Surrogate-model predictions

Crystal, Theory, Remark, Work of separation [J m-2]
Ti(0001) covered by ZrAl3(101), ML-predicted r2SCAN+rVV10, -, 3.77
Rb2PbCl6(110) covered by MnBi(10-10), ML-predicted r2SCAN+rVV10, this method failed a lab check: work of separation, 1.15
Fm-3m YP(100) on Pm-3m Cu3Au(100), ML-predicted r2SCAN+rVV10, -, 2.14
hexagonal Co(0001) covered by Ni5Ge3(100), ML-predicted r2SCAN+rVV10, -, 3.67
I4/mmm TiAl3(112) on R-3m PdCoO2(0001), ML-predicted r2SCAN+rVV10, -, 5.88
P63/mmc Co(10-10) on Fm-3m TbN(100), ML-predicted r2SCAN+rVV10, this method failed a lab check: work of separation, 2.12
Co2MnSi(111) covered by SiTe2(0001), ML-predicted r2SCAN+rVV10, -, 3.11
SrBi2O4(100) covered by NdHg(110), ML-predicted r2SCAN+rVV10, this method failed a lab check: work of separation, 1.02
CdAs2(110) covered by CoGa(110), ML-predicted r2SCAN+rVV10, this method failed a lab check: work of separation, 1.11
I-42d AgGaSe2(101) on I-42d AgInS2(101), ML-predicted r2SCAN+rVV10, -, 0.81
Bi2O2Se(103) covered by Bi2GeTe4(0001), ML-predicted r2SCAN+rVV10, -, 0.35
SrAu2O4(110) covered by V2AlC(0001), ML-predicted r2SCAN+rVV10, this method failed a lab check: work of separation, 5.94
Zr(10-10) covered by WC(10-11), ML-predicted r2SCAN+rVV10, -, 4.65
Pb(001) on a TaN-terminated TaN(10−11) (tungsten carbide type) substrate, ML-predicted r2SCAN+rVV10, "this method has passed no lab check, and failed one on pairs that react", 1.59
Ce(111) on Al-ended Ti3AlC2(0001) (312 MAX structure), ML-predicted r2SCAN+rVV10, "this method has passed no lab check, and failed one on pairs that react", 2.69
Mg(0001) on a FeB-type TiSi(210) substrate, ML-predicted r2SCAN+rVV10, "this method has passed no lab check, and failed one on pairs that react", 1.65